Estimates, from a fitted model

For each compound: ML-estimated band-gap energy [eV]; ML-estimated thermal conductivity [W/mK]; ML-estimated formation enthalpy [eV/atom]; ML-estimated Young's modulus E [GPa]; ML-estimated Debye characteristic temperature [K]
FOTi: 1.49 3.23 -3.4 150 527
Li₂In₂SiO₆: 4.64 4.69 -2.4 142 481
AlCuF₆Li: 4.65 3.32 -3.1 103 491
CsLaSi₅O₁₂: 6.96 1.97 -3.2 113 477
SbInTe₂.₉₇Se₀.₀₃: 0.42 0.484 -0.24 37.5 154
Ba₄La₈O₂₂Ti₃: 3.75 1.54 -3.6 151 383
Bi₂SI₁.₉₈N₀.₀₂O₁₁: 3.76 0.85 -0.9 53 229
Pr₂Tm₃Fe₃Se₂O₁₀: 1.35 2.34 -2.9 130 338
Ba₀.₇Ga₂Sn₀.₃GeS₆: 2.98 0.83 -1.0 54 271
CuBiH5S5: 1.58 0.86 -0.21 32.2 225
Y₃CuSiSe₇: 2.08 0.91 -1.5 79 256
Sn₀.₈₉Ge₀.₁₁Se: 0.85 0.86 -0.42 42.5 189
Gd₀.₉₅Lu₀.₀₅B₃O₆: 6.79 5.7 -3.1 174 593
Eu₆Sc₈PdS₁₉: 1.45 1.58 -2.2 94 311
monoclinic La₂SnIrO₆ (P2₁/c): 1.38 2.72 -2.6 150 369
Ca₂HoSbO₆: 4.14 3.01 -3.1 199 507
NaV2I3O13: 2.37 1.18 -1.2 55 293
RbVW₂O₇: 1.16 2.91 -2.3 99 313
NaK₃Ge₃Se₈: 2.29 0.75 -0.8 24.1 168
Ba0.5Sr0.5Al4Se7 (Pc): 3.34 0.71 -1.3 50 241
KCl₀.₄F₀.₆: 8.80 3.57 -2.7 33.4 284
Na₀.₀₅Li₁.₉₅Mn₃CoO₈: 1.40 3.33 -2.0 142 524
SBr₄O: 2.72 0.98 -0.36 10.8 114
La2Te2S: 1.39 1.26 -2.0 66 217